Read every value below as a machine-learned estimate of what the stated method would give, not as a calculation or measurement. Some random noise has been added.

For reference, the ML-predicted HSE06 pair binding energy (energy of the isolated neutral defects minus that of the neutral pair) for Cd on a host lattice site and an extra Ag atom between lattice sites on neighbouring sites in Si is 1.9 eV.
Using ML-predicted r2SCAN, we find that the solute segregation energy (energy with the dopant at its preferred interface site less that with it in the semiconductor) for an interstitial Ru atom at the interface of Si(111) with an overlayer of Pt2Ge (remark: an idealized interface) is about -1.53 eV.
Q: What is the ML-predicted r2SCAN segregation energy per atom (most stable interface position minus a position inside the semiconductor) for the Ta/Ge(111) interface with substitutional B on the Ge site (remark: an idealized interface)? A: -0.8 eV.
The predicted separation energy per unit area (after relaxation, impurity kept on the side that minimizes the energy) for Pd(001) deposited over C at 0.89 monolayer coverage on X2 oxyorthosilicate-type Y2SiO5(-111) (remark: not checked against measurements), using ML-predicted r2SCAN, is 0.6 J/m².
Method: ML-predicted HSE06; property: defect binding energy (pair and separate parts all uncharged, positive means bound); structure: a single Ba atom replacing Ge and Li at a site normally held by Ge on neighbouring sites in SiGe (F-43m); value: 2.0 eV.
For the trap binding energy (last interstitial only, all species neutral, positive if trapped) of the defect in Ge (Fd-3m) made by adding a single C interstitial to a cluster of one Si substituted next to a vacancy, ML-predicted HSE06 yields 4.9 eV.
The short answer is that the ML-predicted HSE06 neutral binding energy (referenced to the two isolated neutral defects, positive if pairing is favoured) for the Ni-on-Ge substitution and H occupying one Si site on neighbouring sites in SiGe is 1.1 eV.
For germanium with Li at an interstitial site sitting right next to W on the Ge sublattice, ML-predicted HSE06 gives the pair stabilization energy (energy saved by combining two neutral defects into a neutral complex) as about 1.4 eV.
We report the ML-predicted r2SCAN minimum segregation energy (interface minus semiconductor interior, at the most favourable site) for one B atom in an interstitial position at the buried interface of amorphous Hf2La2O7-covered Si(001) (remark: an idealized interface; a learned potential made the glass) as about -2.1 eV.
According to ML-predicted r2SCAN, the film-substrate work of separation (including relaxation, with the impurity remaining on the surface where it is more stable) for the CuAu(101)/FeB-type TiSi(210) stack with 9.6e14 S atoms per square centimetre between the layers (remark: not checked against measurements) equals about 0.53 J/m2.
According to ML-predicted r2SCAN, the best-site segregation energy (interface minus semiconductor interior) for substitutional C on the Si site at the interface of Si(111) with an overlayer of RhSn2 (remark: an idealized interface) equals -0.6 eV.
Next is germanium containing one S atom in an interstitial position attached to the Sn4V cluster (remark: all defects neutral), where ML-predicted HSE06 puts the incremental interstitial binding energy at 2.0 eV.
The value we adopt for the ML-predicted r2SCAN+rVV10 work of separation after relaxation of Au(111) deposited over O impurities at 1.4e15 cm⁻² on B-ended aluminium diboride-type TiB2(0001) (remark: this method has passed no lab check, and failed one on pairs that react) is 0.4 J/m2.
Here the neutral-state binding energy for monolayer WS2 with Sr at a site normally held by W sitting right next to a single Br atom replacing S is given by ML-predicted HSE06 as about 2.4 eV.
